Rough figures, taken from calculations and perturbed at random

gallium arsenide, boron–silicon complex (B_Ga–Si_As) by approximate DFT-HSE06 (remark: B_Ga–Si_As(-1) can rearrange into a lower defect) → association energy for B_Ga^{0} + Si_As^{-} → (B_Ga–Si_As)^{-} (energy cost of separating the pair) 0.33 eV
monoclinic zirconium dioxide (P2_1/c), magnesium–nitrogen complex (Mg_Zr–N_O) by approximate DFT-HSE06 (remark: Mg_Zr–N_O(+5) has rearranged away from the named sites; Mg_Zr–N_O(+5) may not be converged) → association energy for Mg_Zr^{0} + N_O^{5+} → (Mg_Zr–N_O)^{5+} (energy cost of separating the pair) 3.32 eV
cubic scandia, magnesium–magnesium complex (Mg_Sc–Mg_Sc) by approximate DFT-HSE06 (remark: the host may rearrange around Mg_Sc–Mg_Sc(+1); the host may rearrange around Mg_Sc(+1)) → association energy for Mg_Sc^{0} + Mg_Sc^{+} → (Mg_Sc–Mg_Sc)^{+} (energy cost of separating the pair) 1.29 eV
HfO2 (Pca21), N on O's site next to Ti on Hf's site by approximate DFT-HSE06 → (2-/3-) level relative to the valence band maximum 6.13 eV